Estimates, from a fitted model

Columns: ML-estimated fundamental band gap [electron volts]; ML-estimated dielectric constant; ML-estimated melting point [K]; ML-estimated bulk modulus [GPa]; ML-estimated hardness [GPa]
Li2SrSiTe4 | 1.72, 12.3, 1142, 27.9, 1.75
Ga3Li3Ge7S20 | 3.32, 8.4, 1040, 31.7, 3.25
OsSiTe (space group P21/c) | 0.90, 24.7, 1603, 138, 7.8
P0.75Nb1.25O5 | 3.83, 15.2, 1376, 78, 8.6
Ag0.5Li0.5PSe2 | 1.92, 13.2, 751, 28.7, 1.55
Na5CsS3 | 3.03, 8.1, 1209, 26.2, 0.96
CuBONBr0.005I0.005 | 2.28, 7.6, 1145, 89, 7.4
Be2BrN (space group Pna2_1, orthorhombic) | 5.08, 7.7, 1568, 78, 6.7